Neural-network predictions.

When BeWAs2 in P-6m2 is calculated with ML-DFT-r2SCAN, the predicted band gap is 0.29 eV.
We ran ML-r²SCAN+U on InAgMgF6 in Pc and found that its predicted band gap is 2.42 eV.
We ran ML-r²SCAN+rVV10 on Nb8Cu7Os7W in I4/mmm and found that its predicted band gap is 0.00 eV.
We ran ML-r²SCAN+rVV10 on Hg3CdTe4 in I-42m and found that its predicted band gap is 0.00 eV.
When Ac3La15Mg4Cu6Bi2O40 in P1 is calculated with ML-r²SCAN+U+rVV10, the predicted band gap is 1.50 eV.
We ran ML-DFT-r2SCAN on ErIr3Pb2 in P6/mmm (remark: 4f levels left out) and found that its predicted band gap is 0.00 eV.
When Sr4CuAsS3 in P63/mmc is calculated with ML-r²SCANh, the predicted band gap is 1.34 eV.
When PdNi6Ag in P4/mmm is calculated with ML-DFT-r2SCAN, the predicted band gap is 0.00 eV.